Machine-learning estimates, not calculations

Formula; System; Functional; Result
α-Al2O3; pair made of an interstitial H atom and substitutional Be on the Al site (H_{i}–Be_{Al}); ML-predicted DFT-HSE06; E_b ((Be_{Al}–H_{i}) (q = +2) from Be_{Al} (q = +1) + H_{i} (q = +1), isolated defects minus complex) 0.38 eV
baddeleyite (ZrO2); pair made of an interstitial N atom and substitutional Li on the Zr site (N_{i}–Li_{Zr}); surrogate DFT-HSE06; E_b (E_F at the CBM, isolated defects minus complex) -0.95 eV